ML-r2SCAN with HSE06 band edges predicts that a substitutional lithium impurity at the zinc site in trirutile zinc tantalate (remark: further charges may be stable) has an ε(0/-1) − E_v of 0.5 eV.
ML-DD-RSH-CAM predicts that a substitutional tellurium impurity at the phosphorus site in HgAl4P4Se (space group R3m, no. 160) (remark: further charges may be stable) has an ε(0/-1) − E_v of 2.2 eV.
ML-r2SCAN with HSE06 band edges gives a substitutional tin impurity at the bismuth site in Ti2Ni2AlBi (space group I-42d, no. 122) (remark: further charges may be stable) an ε(0/-1) − E_v of 0.0 eV.
ML-DD-RSH-CAM predicts that a substitutional magnesium impurity at the iron site in barium ferrate (space group Cmmm, no. 65) (remark: further charges may be stable) has an ε(0/-1) − E_v of 1.9 eV.